To the reader: each result here is what a machine-learned model estimates the named functional would give, not a calculation or measurement. Some random noise has been added.

We consider a layer of cobalt(0001) on a substrate of titanium dioxide (100) (rutile type) with N at a coverage of 1/2 ML sandwiched between them (remark: this method failed a lab check: a work of adhesion's change between two substrates), for which the surrogate r²SCAN+rVV10 relaxed separation work (lower of the values for leaving the impurity on the film or on the substrate) is about 0.3 J/m^2.
Note that the surrogate HSE binding energy for neutral defects (isolated defects minus complex) for a scandium substitutional on zinc adjacent to a scandium substitutional on zinc in zinc-blende ZnTe is about 0.7 eV.
Checked the surrogate HSE E$_{bind}$ (> 0 is attractive) for neutral pair from neutral constituents for a defect pair of gallium replacing germanium and carbon in an interstitial position in zinc-blende Si$_{0.5}$Ge$_{0.5}$ (chemically ordered alloy) and got 1.3 eV.
The surrogate HSE result for the pairing energy (energy released on pairing) for neutral defects of a nearest-neighbor Ta_i–Au_i pair in zinc-blende SiGe (modeled as an ordered alloy) is 0.8 eV.
Surrogate HSE trapping energy (energy released when the neutral cluster binds one more neutral interstitial) for the complex formed when an interstitial Pd atom joins the Sb2V complex in Si (elemental silicon): 3.0 eV.
Q: What is the surrogate r²SCAN relaxed work of separation (cost per unit area of detaching the film, with the impurity on the more favourable face) for a film of tin(100) on antifluorite-structured lithium oxide (111) with 10.2 O atoms per square nanometre at the interface (remark: not checked against measurements)? A: 0.6 J/m^2.
